Estimates, from a fitted model

# ML-estimated heat conductivity [W m⁻¹ K⁻¹]; ML-estimated volume per atom V₀ [Å³]; ML-estimated bulk modulus B [gigapascals]; ML-estimated rigidity modulus [gigapascals]
Y4O13Cl2: 2.84 12.68 96 36.1
TiGe: 7.8 16.14 135 77
PS3: 3.54 25.3 9.8 7.7
Au0.01Y0.99VO4: 9.6 13.29 135 52
InCl3: 1.69 26.5 13.4 7.8
RbAsS2 (Pbca): 1.24 29.2 14.7 7.7
PrAlSeSn (I2_12_12_1): 9.7 26.5 60 28.4
HoNiSb0.8Se0.2: 2.27 20.3 100 57